Estimates for ideal, clean interfaces

With ML-r2SCAN+rVV10, we obtain for the Nb$_{3}$Ge(110) [Pm$\bar{3}$n]/RbTmO$_{2}$(10$\bar{1}$4) [R$\bar{3}$m] interface (remark: this method failed a lab check: work of separation) a work per unit area to separate the interface into two free surfaces of 1.73 J/m².
Calculations on the Ag(100) [Fm$\bar{3}$m]/GaO$_{2}$H(100) [Pnma] interface with ML-r2SCAN+rVV10 (remark: this method failed a lab check: work of separation) yield a work per unit area to separate the interface into two free surfaces of 0.57 J/m².
Calculations on P63/mcm Zr5Ge3(0001) on F-43m GaP(111)A with ML-r2SCAN+rVV10 (remark: this method failed a lab check: work of separation) yield a work per unit area to separate the interface into two free surfaces of 2.82 J/m².
With ML-r2SCAN+rVV10, we obtain for the In(110) [I4/mmm]/PtSb(10$\bar{1}$0) [P6$_{3}$/mmc] interface a work per unit area to separate the interface into two free surfaces of 1.47 J/m².
With ML-r2SCAN+rVV10, we obtain for the GdScO$_{3}$(110) [Pnma]/GeO$_{2}$(10$\bar{1}$0) [P3$_{1}$21] interface a work per unit area to separate the interface into two free surfaces of 2.59 J/m².
Calculations on P4/mmm NbRu(111) on I4/m Hf5Te4(110) with ML-r2SCAN+rVV10 yield a work per unit area to separate the interface into two free surfaces of 2.59 J/m².
Calculations on Pt(001) on MoSi-ended Mo3Si(001) (A15 structure) with ML-r2SCAN+rVV10 (remark: this method has passed no lab check, and failed one on pairs that react) yield a reversible work per unit area to separate the interface into two free surfaces of 4.91 J/m².
Calculations on the NbRu(101) [P4/mmm]/AgGaTe$_{2}$(110) [I$\bar{4}$2d] interface with ML-r2SCAN+rVV10 (remark: this method failed a lab check: work of separation) yield a work per unit area to separate the interface into two free surfaces of 2.15 J/m².
With ML-r2SCAN+rVV10, we obtain for the Ta$_{3}$Al$_{2}$C(100) [P4$_{1}$32]/Li(110) [Im$\bar{3}$m] interface a work per unit area to separate the interface into two free surfaces of 2.29 J/m².
With ML-r2SCAN+rVV10, we obtain for Cmcm TaB(010) on P3121 Se(10-10) (remark: this method failed a lab check: work of separation) a work per unit area to separate the interface into two free surfaces of 3.7 J/m².
With ML-r2SCAN+rVV10, we obtain for the RuSb$_{2}$(110) [Pnnm]/ScPdSb(110) [F$\bar{4}$3m] interface a work per unit area to separate the interface into two free surfaces of 1.57 J/m².
Calculations on the YB$_{4}$(100) [P4/mbm]/Tm(0001) [P6$_{3}$/mmc] interface with ML-r2SCAN+rVV10 yield a work per unit area to separate the interface into two free surfaces of 3.14 J/m².
With ML-r2SCAN+rVV10, we obtain for the NiB(010) [Cmcm]/Cu$_{2}$SnTe$_{3}$(010) [Imm2] interface a work per unit area to separate the interface into two free surfaces of 1.19 J/m².
Calculations on the InBO$_{3}$(10$\bar{1}$1) [R$\bar{3}$c]/TiS$_{3}$(001) [P2$_{1}$/m] interface with ML-r2SCAN+rVV10 yield a work per unit area to separate the interface into two free surfaces of 0.35 J/m².
With ML-r2SCAN+rVV10, we obtain for the Re(0001) [P6$_{3}$/mmc]/CuAl$_{2}$(101) [I4/mcm] interface a work per unit area to separate the interface into two free surfaces of 3.96 J/m².
With ML-r2SCAN+rVV10, we obtain for the Ag(111) [Fm$\bar{3}$m]/TaO$_{2}$(101) [P4$_{2}$/mnm] interface a work per unit area to separate the interface into two free surfaces of 1.41 J/m².